Estimated by a model fitted to DFT

ML-estimated r2SCAN+rVV10 gives a Cu(111)/scheelite-structured CaWO4(001) stack (remark: this method failed a lab check: a work of adhesion's change between two substrates) a work of interfacial separation per unit area of 0.53 J/m^2.
ML-estimated r2SCAN+rVV10 predicts that the ScS(100) [Fm-3m]/W(110) [Im-3m] interface has an interface separation energy of 2.24 J/m^2.
ML-estimated r2SCAN+rVV10 predicts that the ZnWO4(010) [P2/c]/BeS(110) [F-43m] interface has an interface separation energy of 0.8 J/m^2.
ML-estimated r2SCAN+rVV10 predicts that the ZrO2(111) [Fm-3m]/SiC2N4(111) [Pn-3m] interface has an interface separation energy of 1.32 J/m^2.
ML-estimated r2SCAN+rVV10 predicts that Fe(110) on N-ended Ti3AlN(001) (antiperovskite structure) (remark: this method has passed no lab check, and failed one on pairs that react) has a work of interfacial separation per unit area of 3.67 J/m^2.
ML-estimated r2SCAN+rVV10 predicts that the La2GeI2(0001) [R-3m]/Bi2O2Se(101) [I4/mmm] interface has an interface separation energy of 0.26 J/m^2.
ML-estimated r2SCAN+rVV10 predicts that R-3m PdCoO2(0001) on Cm ScAl3N4(010) [wurtzite (11-20)] (remark: this method failed a lab check: work of separation) has an interface separation energy of 3.21 J/m^2.
ML-estimated r2SCAN+rVV10 predicts that the PrH2(110) [Fm-3m]/Ru5Si3(110) [Pbam] interface has an interface separation energy of 3.04 J/m^2.
ML-estimated r2SCAN+rVV10 predicts that Fm-3m YH2(111) on P63/mmc Sc2O2S(0001) (remark: this method failed a lab check: work of separation) has an interface separation energy of 1.85 J/m^2.
ML-estimated r2SCAN+rVV10 predicts that the Ni3P(101) [I-4]/Pt3Si(110) [C2/m] interface has an interface separation energy of 3.18 J/m^2.
ML-estimated r2SCAN+rVV10 predicts that the RuO2(101) [P4_2/mnm]/Mo(110) [Im-3m] interface has an interface separation energy of 4.48 J/m^2.
ML-estimated r2SCAN+rVV10 gives the ZrSi(010) [Cmcm]/TaO2(100) [P4_2/mnm] interface an interface separation energy of 1.45 J/m^2.
ML-estimated r2SCAN+rVV10 gives the Pd13Te3(111) [Fd-3m]/BN(0001) [P6_3/mmc] interface (remark: this method failed a lab check: work of separation) an interface separation energy of 0.67 J/m^2.
ML-estimated r2SCAN+rVV10 gives the CoSn(20-21) [P6/mmm]/Ta2N(0001) [P-31m] interface an interface separation energy of 4.15 J/m^2.
ML-estimated r2SCAN+rVV10 predicts that the AlTi4N3(0001) [P6_3/mmc]/Pt2Si3(0001) [P6_3/mmc] interface has an interface separation energy of 4.48 J/m^2.
ML-estimated r2SCAN+rVV10 gives the Ta2Ni(101) [I4/mcm]/RbDyS2(10-14) [R-3m] interface (remark: this method failed a lab check: work of separation) an interface separation energy of 1.91 J/m^2.